Output of a DFT surrogate for materials that may not exist

## IrGaSn (F$\bar{4}$3m), (331)-oriented surface
ML-DFT (r2SCAN) results
surface energy: 1.07 J/m2

## CaPd$_{4}$Si$_{2}$ (P4$_{2}$/mnm), (100)-oriented surface
ML-DFT (r2SCAN) results
surface energy: 1.38 J/m2

## BaCaSn (Pnma), (001) surface
ML-r²SCAN+rVV10 results
surface energy: 0.69 J/m2

## K$_{2}$CeBiTe$_{4}$ (P2/m), (001)-oriented surface
ML-r²SCAN+rVV10 results
surface energy: 0.43 J/m2